According to ML-r2SCAN+rVV10, monolayer MoSi2N4 on Al(100) has an unrelaxed work of adhesion of 0.30 J/m2.
At the ML-r2SCAN+rVV10 level, the single-layer SnS/Cu (110) interface shows an unrelaxed work of adhesion of 1.42 J/m2.
According to ML-r2SCAN+rVV10, the single-layer WSSe (Se side down)/PtTe2 interface has an unrelaxed work of adhesion of 0.28 J/m2.
According to ML-r2SCAN+rVV10, the single-layer BiOI/TiS2 interface has an unrelaxed work of adhesion of 0.23 J/m2.
At the ML-r2SCAN+rVV10 level, the single-layer ZrSe3/W (110) interface shows an unrelaxed work of adhesion of 3.30 J/m2.
At the ML-r2SCAN+rVV10 level, monolayer SnSe on CoSi2(111) shows an unrelaxed work of adhesion of 0.94 J/m2.
According to ML-r2SCAN+rVV10, the single-layer MoSSe (S side down)/VTe2 interface has an unrelaxed work of adhesion of 0.30 J/m2.
At the ML-r2SCAN+rVV10 level, monolayer HfSe2 on In(101) shows an unrelaxed work of adhesion of 0.48 J/m2.
According to ML-r2SCAN+rVV10, the single-layer SnS2/CoSi2 (110) interface has an unrelaxed work of adhesion of 4.08 J/m2.
According to ML-r2SCAN+rVV10, monolayer GeS on Al(100) has an unrelaxed work of adhesion of 0.58 J/m2.
According to ML-r2SCAN+rVV10, the single-layer MoSi2N4/Rh (111) interface has an unrelaxed work of adhesion of 0.55 J/m2.
At the ML-r2SCAN+rVV10 level, the single-layer h-BN/TiTe2 interface shows an unrelaxed work of adhesion of 0.25 J/m2.
At the ML-r2SCAN+rVV10 level, the single-layer SnS2/RhTe2 interface shows an unrelaxed work of adhesion of 0.26 J/m2.
According to ML-r2SCAN+rVV10, the single-layer phosphorene/V (110) interface has an unrelaxed work of adhesion of 5.73 J/m2.
According to ML-r2SCAN+rVV10, the single-layer α-In2Se3 (tetrahedral In down)/TiS2 interface has an unrelaxed work of adhesion of 0.24 J/m2.
According to ML-r2SCAN+rVV10, the single-layer SnO/NbN (100) interface has an unrelaxed work of adhesion of 1.16 J/m2.
According to ML-r2SCAN+rVV10, monolayer InSe on graphite has an unrelaxed work of adhesion of 0.26 J/m2.
At the ML-r2SCAN+rVV10 level, monolayer WSe2 on Y(0001) shows an unrelaxed work of adhesion of 1.82 J/m2.
According to ML-r2SCAN+rVV10, the single-layer TiS3/Pd (111) interface has an unrelaxed work of adhesion of 1.71 J/m2.
At the ML-r2SCAN+rVV10 level, monolayer SnSe on Y(10-10) shows an unrelaxed work of adhesion of 4.08 J/m2.
According to ML-r2SCAN+rVV10, the single-layer ZrNCl/ZrSiTe interface has an unrelaxed work of adhesion of 0.22 J/m2.
According to ML-r2SCAN+rVV10, the single-layer SnS2/ZrSiS interface has an unrelaxed work of adhesion of 0.24 J/m2.
According to ML-r2SCAN+rVV10, monolayer ZrNCl on TaN(110) has an unrelaxed work of adhesion of 1.57 J/m2.
According to ML-r2SCAN+rVV10, the single-layer MoTe2/Pd (111) interface has an unrelaxed work of adhesion of 1.59 J/m2.